Machine-learning estimates, not calculations

Compound, Functional, Remark, Work of separation [J/m²]
hexagonal Pt2Ge(11-21) with a fcc silver(111) overlayer, estimated r2SCAN+rVV10, -, 2.39
cubic magnesium aluminate (110) with a cubic sodium bromide (110) overlayer, estimated r2SCAN+rVV10, -, 0.73
spinel zinc chromite (110) with a hexagonal Nb3S4(10-10) overlayer, estimated r2SCAN+rVV10, this method failed a lab check: work of separation, 1.84
palladium(001)/B-terminated niobium diboride (0001) (aluminium diboride structure) interface, estimated r2SCAN+rVV10, "this method has passed no lab check, and failed one on pairs that react", 4.26
orthorhombic ZrPtGe(100) with a monoclinic Pd7Se2(001) overlayer, estimated r2SCAN+rVV10, -, 4.33
tetragonal Y2BiO2(001) with an α-MoGe2(100) overlayer, estimated r2SCAN+rVV10, -, 2.51
Pm-3m LaCd(100) on Im-3m Fe(110), estimated r2SCAN+rVV10, -, 2.86
Pna21 CdP2(100) on F-43m CuCl(100), estimated r2SCAN+rVV10, -, 0.93